## Ag with In in solid solution (800 K)
ML-r²SCAN results
GB segregation free energy: -0.1 eV

## YZrRh7 (space group R-3m), (0001) surface plane
ML-r²SCAN results
surface energy: 2.0 J/m²

## Sr2HfZrV4O16 (space group Pna21)
ML-r²SCAN results
predicted energy gap: 3.4 eV

## fcc Cu, dilute-limit V incorporation
ML-r²SCAN results
heat of solution with respect to the pure elemental solute: 0.8 eV

## GaAsSb (Sb fraction 0.625)/In0.3125Ga0.6875As0.0625Sb0.9375 heterojunction, (001) orientation, at the in-plane lattice constant of In0.75Al0.25As
ML-HSE06 + spin-orbit coupling results
remark: this method failed a lab check
hole barrier from GaAs0.375Sb0.625 into In0.3125Ga0.6875As0.0625Sb0.9375: -0.3 eV

## Al0.9B0.1O1.018N0.321 glass
ML-r2SCAN+rVV10 results
remark: a learned potential made the glass
mass density (ρ): 3.0 g/cm³

## trigonal La2O3(0001)/RbLaO2(10-14) heterojunction
ML-r2SCAN+rVV10 with HSE06 band edges results
hole barrier from La2O3 into RbLaO2: -0.3 eV

## Si0.73B0.27O0.31N1.037 glass
ML-r2SCAN+rVV10 results
remark: a learned potential made the glass
Young's modulus E: 198 GPa

## 34.6In2O3–22.8La2O3–42.5SnO2 glass (mol%)
ML-r2SCAN+rVV10 results
remark: a learned potential made the glass
mass density (ρ): 6.6 g/cm³

## CaCu6Ga6 (space group Immm), neutral copper monovacancy (V_Cu), at the Cu-rich extreme
ML-r²SCAN results
formation energy: 0.7 eV

## a-ZrLuAlYON (24.6 at.% Zr, 8.9 at.% Lu, 3.1 at.% Al, 1.9 at.% Y, 44.3 at.% O and 17.2 at.% N)
ML-r2SCAN+rVV10 results
remark: a learned potential made the glass
Young's modulus E: 137 GPa

## BaTiGe2O7 (space group C2)
ML-r²SCAN results
effective mass of electrons: 10 m_e